According to ML-DFT-r2SCAN, monoclinic Cs$_{2}$AgF$_{8}$ (#12) has a frequency of the uppermost LO branch as q → 0 of 675 1/cm.